Formula, Theory, Remark, Result
ZnxMg1−xSe (x = 0.75)/Ge heterojunction grown on InP(001), ML-HSE06+SOC, this method failed a lab check, VBO (Zn0.75Mg0.25Se − Ge) -1.7 eV
ZnSe1−xTex (x = 0.125)/Ge heterojunction grown on AlAs0.9375P0.0625(001), ML-HSE06+SOC, this method failed a lab check, VBO (ZnSe0.875Te0.125 − Ge) -1.2 eV
GaAs/Si1−xGex (x = 0.3125) heterojunction grown on Ge(110), ML-HSE06+SOC, this method failed a lab check, VBO (GaAs − Si0.6875Ge0.3125) -0.1 eV
In0.6875Ga0.3125As/In0.4375Al0.5625As0.375Sb0.625 on In0.555Ga0.445As(001), ML-HSE06+SOC, this method failed a lab check, VBO (In0.6875Ga0.3125As − In0.4375Al0.5625As0.375Sb0.625) -0.4 eV
Si1−xGex (x = 0.90625)/Si1−xSnx (x = 0.03125) heterojunction grown on Ge(001), ML-HSE06+SOC, this method failed a lab check, VBO (Si0.09375Ge0.90625 − Si0.96875Sn0.03125) 0.4 eV
InxGa1−xAs (x = 0.25)/InxGa1−xP (x = 0.5625) heterojunction grown on GaAs(001), ML-HSE06+SOC, this method failed a lab check, VBO (In0.25Ga0.75As − In0.5625Ga0.4375P) 0.6 eV
InAs1−xPx (x = 0.75)/In0.25Ga0.75As0.4375Sb0.5625 heterojunction grown on GaSb(110), ML-HSE06+SOC, this method failed a lab check, VBO (InAs0.25P0.75 − In0.25Ga0.75As0.4375Sb0.5625) -0.6 eV
InxAl1−xAs (x = 0.5625)/GaSb heterojunction grown on AlAs0.25Sb0.75(001), ML-HSE06+SOC, this method failed a lab check, VBO (In0.5625Al0.4375As − GaSb) -0.8 eV
InxAl1−xAs (x = 0.5)/In0.6875Al0.125Ga0.1875As0.1875P0.8125 heterojunction grown on In0.75Al0.25As(001), ML-HSE06+SOC, this method failed a lab check, VBO (In0.5Al0.5As − In0.6875Al0.125Ga0.1875As0.1875P0.8125) 0.0 eV
ZnS1−xTex (x = 0.625)/GaAs heterojunction grown on GaAs(001), ML-HSE06+SOC, this method failed a lab check, VBO (ZnS0.375Te0.625 − GaAs) -0.1 eV
In0.25Al0.1875Ga0.5625As/In0.125Al0.25Ga0.625As0.125Sb0.875 heterojunction grown on InSb(110), ML-HSE06+SOC, this method failed a lab check, VBO (In0.25Al0.1875Ga0.5625As − In0.125Al0.25Ga0.625As0.125Sb0.875) -0.1 eV
InAs1−xSbx (x = 0.3125)/AlAs1−xSbx (x = 0.6875) heterojunction grown on AlSb(001), ML-HSE06+SOC, this method failed a lab check, VBO (InAs0.6875Sb0.3125 − AlAs0.3125Sb0.6875) 0.2 eV
In0.9375Al0.0625As0.5P0.5/Zn0.0625Cd0.9375Se on GaSb(110), ML-HSE06+SOC, this method failed a lab check, VBO (In0.9375Al0.0625As0.5P0.5 − Zn0.0625Cd0.9375Se) 0.7 eV
In0.125Al0.75Ga0.125As/ZnxMg1−xSe (x = 0.0625) heterojunction grown on InP(001), ML-HSE06+SOC, this method failed a lab check, VBO (In0.125Al0.75Ga0.125As − Zn0.0625Mg0.9375Se) 1.6 eV
AlxGa1−xSb (x = 0.375)/AlxGa1−xSb (x = 0.125) heterojunction grown on AlAs0.3125Sb0.6875(001), ML-HSE06+SOC, this method failed a lab check, VBO (Al0.375Ga0.625Sb − Al0.125Ga0.875Sb) -0.1 eV
InAs1−xPx (x = 0.5625)/In0.9375Ga0.0625As0.875P0.125 heterojunction grown on InAs(001), ML-HSE06+SOC, this method failed a lab check, VBO (InAs0.4375P0.5625 − In0.9375Ga0.0625As0.875P0.125) -0.1 eV
GaSb/InxAl1−xSb (x = 0.5625) heterojunction grown on Al0.625Ga0.375Sb(001), ML-HSE06+SOC, this method failed a lab check, VBO (GaSb − In0.5625Al0.4375Sb) 0.1 eV
ZnxCd1−xSe (x = 0.3125)/AlSb heterojunction grown on In0.125Al0.875Sb(001), ML-HSE06+SOC, this method failed a lab check, VBO (Zn0.3125Cd0.6875Se − AlSb) -1.0 eV
In0.1875Al0.375Ga0.4375As/In0.25Al0.75As0.9375P0.0625 heterojunction grown on GaAs(001), ML-HSE06+SOC, this method failed a lab check, VBO (In0.1875Al0.375Ga0.4375As − In0.25Al0.75As0.9375P0.0625) 0.2 eV
In0.3125Ga0.6875As/In0.125Ga0.875P on InP(001), ML-HSE06+SOC, this method failed a lab check, VBO (In0.3125Ga0.6875As − In0.125Ga0.875P) 0.1 eV
InAs0.5625P0.4375/In0.5Al0.5As0.375P0.625 on InP(001), ML-HSE06+SOC, this method failed a lab check, VBO (InAs0.5625P0.4375 − In0.5Al0.5As0.375P0.625) 0.3 eV
Al0.6875Ga0.3125As0.5P0.5/Zn0.9375Mg0.0625Se0.0625Te0.9375 heterojunction grown on InP(001), ML-HSE06+SOC, this method failed a lab check, VBO (Al0.6875Ga0.3125As0.5P0.5 − Zn0.9375Mg0.0625Se0.0625Te0.9375) -0.3 eV
ZnO/In0.125Al0.875N on AlN(0001), ML-HSE06+SOC, this method failed a lab check, VBO (ZnO − In0.125Al0.875N) 0.6 eV
GaAs/Ge1−xSnx (x = 0.09375) heterojunction grown on GaAs(001), ML-HSE06+SOC, this method failed a lab check, VBO (GaAs − Ge0.90625Sn0.09375) -0.8 eV